{"compound": "zirconium antimonide Zr₁₁Sb₅", "space_group": "I422", "method": "ML-DFT-r2SCAN", "direction-averaged coefficient of linear thermal expansion (CLTE) at 300 K [10⁻⁶/K]": 8.8}
{"compound": "F4̄3m LiZnP(110) on I4/m Ga₂Te₅(121)", "method": "ML-r2SCAN+rVV10 with HSE06 band edges", "valence band offset ΔEv (positive if lower in Ga₂Te₅) [eV]": 0.46}
{"compound": "Pca2₁ HfO₂(100) on I4₁/amd BaCu₂O₂(001)", "method": "ML-r2SCAN+rVV10 with HSE06 band edges", "valence band offset ΔEv (positive if lower in BaCu₂O₂) [eV]": -2.45}
{"compound": "silver phosphate", "space_group": "P4/mmm", "method": "ML-DFT-r2SCAN", "static dielectric constant κ": 10.6}
{"compound": "sodium palladium tin oxide Na₄PdSnO₆", "space_group": "C2", "method": "ML-DFT-HSE06", "estimated VBM–CBM gap [eV]": 3.38}
{"compound": "(213̄2) intermetallic BaMg₅ surface", "space_group": "P6/mmm", "method": "ML-r2SCAN+rVV10", "workfunction [eV]": 3.16}
{"compound": "intermetallic TiIn₃", "space_group": "I4/mmm", "method": "ML-DFT-r2SCAN", "K0 [GPa]": 82}
{"compound": "amorphous SiHfO4 on InGaAs2", "method": "ML-r2SCAN with hybrid band edges", "remark": "a learned potential made the glass; this method failed a lab check", "conduction band offset ΔEc (positive if lower in InGaAs₂) [eV]": 3.70}
{"compound": "aluminum iridium fluoride Al₂IrF₁₀", "space_group": "Amm2", "system": "(010) facet", "method": "ML-r2SCAN+rVV10", "ionization potential (IP) [eV]": 8.73}
{"compound": "Rh(001)/WO₃(001)", "method": "ML-r2SCAN+rVV10", "remark": "this method failed a lab check", "W_sep [J m⁻²]": 0.96}
{"compound": "barium lanthanum antimonide Ba₃La₂Sb₄", "space_group": "R3", "system": "(101̄1) facet", "method": "ML-r2SCAN+rVV10", "ionization potential (IP) [eV]": 3.38}
{"compound": "InAs₀.₆₂₅P₀.₃₇₅/In₀.₈₁₂₅Ga₀.₁₈₇₅As interface grown on In₀.₆₂₅Al₀.₃₇₅As(001)", "method": "ML-HSE06+SOC", "remark": "this method failed a lab check", "conduction band offset ΔEc (positive if lower in InAs₀.₆₂₅P₀.₃₇₅) [eV]": -0.15}
{"compound": "strontium iron zinc hydride SrFeZn₂H₈", "space_group": "Cmmm", "method": "ML-DFT-HSE06", "estimated VBM–CBM gap [eV]": 3.05}
{"compound": "TiZn₄Ge₂SiN₈", "space_group": "P2₁", "method": "ML-DFT-r2SCAN", "remark": "without LO-TO splitting", "highest phonon wavenumber at q = 0 (without LO–TO splitting) [cm⁻¹]": 845}
{"compound": "Al0.125Ga0.875P/GaAs0.0625P0.9375 on GaAs0.34P0.66(110)", "method": "ML-HSE06+SOC", "remark": "this method failed a lab check", "conduction band offset ΔEc (positive if lower in Al₀.₁₂₅Ga₀.₈₇₅P) [eV]": 0.05}
{"compound": "amorphous Sb8Si4Se88", "method": "ML-r2SCAN+rVV10", "remark": "a learned potential made the glass", "E_form [eV/atom]": -0.01}
{"compound": "amorphous Sc₂₅.₅Zr₁₄.₃O₄₇N₁₃.₂", "method": "ML-DFT-r2SCAN", "remark": "a learned potential made the glass", "dielectric constant κ (static)": 24.4}
{"compound": "amorphous (Ti₀.₅₃Zr₀.₄₇)O₂", "method": "ML-r2SCAN+rVV10", "remark": "a learned potential made the glass", "mass per unit volume [g/cm³]": 4.73}
{"compound": "CaCu2O4", "space_group": "I41/a", "system": "O vacancy", "method": "ML-r2SCAN with HSE06 band edges", "remark": "further charges may be stable", "donor level (+/0) above Ev [eV]": 1.40}
{"compound": "BaHf0.75Ti0.25O3/KTaO3 on KNbO3(001)", "method": "an ML model of a dielectric-dependent hybrid+SOC", "remark": "this method failed a lab check", "valence band offset ΔEv (positive if lower in KTaO₃) [eV]": -0.01}
{"compound": "In₀.₂₅Al₀.₆₂₅Ga₀.₁₂₅As₀.₆₂₅P₀.₃₇₅/Al₀.₆₈₇₅Ga₀.₃₁₂₅As interface grown on InAs(001)", "method": "ML-HSE06+SOC", "remark": "this method failed a lab check", "valence band offset ΔEv (positive if lower in Al₀.₆₈₇₅Ga₀.₃₁₂₅As) [eV]": -0.10}
{"compound": "single-layer WSi₂N₄ in contact with Sc(0001)", "method": "ML-r2SCAN+rVV10", "unrelaxed W_sep [J m⁻²]": 0.76}
{"compound": "amorphous Nb75Fe13W6Y6 oxynitride with 32% N", "method": "ML-r2SCAN+rVV10", "remark": "a learned potential made the glass", "mass per unit volume [g/cm³]": 5.23}
{"compound": "ZnSe", "space_group": "F-43m", "system": "Al on Zn's site, in the growth that favours it most", "method": "ML-r2SCAN with HSE06 band edges", "remark": "further charges may be stable", "defect formation enthalpy with the Fermi energy at midgap [eV]": -0.27}
{"compound": "LaGdB2O6", "space_group": "Pnma", "system": "O migration by the vacancy mechanism, charge: -2, path: the easiest", "method": "ML-r2SCAN on a learned potential's paths", "diffusion barrier [eV]": 0.48}
{"compound": "NbPd", "space_group": "P4/mmm", "system": "(001) surface", "method": "ML-DFT-r2SCAN", "workfunction [eV]": 4.49}
{"compound": "vanadium cobalt aluminum silicide V₂Co₄AlSi", "space_group": "R3̄m", "system": "(011̄2) facet", "method": "ML-DFT-r2SCAN", "workfunction [eV]": 4.34}
{"compound": "amorphous Ge19As4Se77", "method": "ML-r2SCAN+D3", "remark": "a learned potential made the glass", "E_form [eV/atom]": -0.09}
{"compound": "(203̄) intermetallic V₅In₂ surface", "space_group": "C2/m", "method": "ML-DFT-r2SCAN", "workfunction [eV]": 4.20}
{"compound": "francium yttrium copper sulfide FrY₂CuS₄", "space_group": "Cmcm", "method": "ML-DFT-r2SCAN", "E_f [eV/atom]": -1.90}
{"compound": "LaGa₀.₅Sc₀.₅O₃/CaZr₀.₂₅Sn₀.₇₅O₃ interface grown on BaSnO₃(001)", "method": "an ML model of a dielectric-dependent hybrid+SOC", "remark": "this method failed a lab check", "conduction band offset ΔEc (positive if lower in LaGa₀.₅Sc₀.₅O₃) [eV]": -1.73}
{"compound": "(001) magnesium silicon arsenide surface", "space_group": "I4̄2d", "method": "ML-DFT-r2SCAN", "surface energy per unit area [J m⁻²]": 0.93}